Machine-learning estimates, not calculations

Q: What does ML-estimated r2SCAN+rVV10 give for a film of MoO2(001) (P42/mnm) on K2PtCl4(001) (P4/mmm) (remark: this method failed a lab check: work of separation)?
A: The work of interfacial separation is 0.42 J m⁻².

Task: estimate the ML-estimated r2SCAN+rVV10 result for a film of CrB4(100) (Pnnm) on InTe(100) (Fm-3m).
Answer: work of interfacial separation 2.59 J m⁻²

Q: What does ML-estimated r2SCAN+rVV10 give for a film of TaSi2(10-10) (P6422) on AgInO2(01-12) (R-3m) (remark: this method failed a lab check: work of separation)?
A: The work of interfacial separation is 2.27 J m⁻².

Q: What does ML-estimated r2SCAN+rVV10 give for a film of Ta2GaC(0001) (P63/mmc) on Ta2N(0001) (P-31m)?
A: The work of interfacial separation is 6.32 J m⁻².

Task: estimate the ML-estimated r2SCAN+rVV10 result for a film of YbSi2(11-21) (P6/mmm) on Al(100) (Fm-3m).
Answer: work of interfacial separation 1.82 J m⁻²

Task: estimate the ML-estimated r2SCAN+rVV10 result for Ca(001)/TiSi(110) (FeB type) (remark: this method has passed no lab check, and failed one on pairs that react).
Answer: work of separation (WoS) 1.82 J m⁻²

Q: What does ML-estimated r2SCAN+rVV10 give for P63/mmc Nb2GaC(0001) on Pnma BaCO3(100) (remark: this method failed a lab check: work of separation)?
A: The work of interfacial separation is 1.5 J m⁻².

Task: estimate the ML-estimated r2SCAN+rVV10 result for a film of Co(0001) (P63/mmc) on TlF(100) (Pbcm) (remark: this method failed a lab check: work of separation).
Answer: work of interfacial separation 0.88 J m⁻²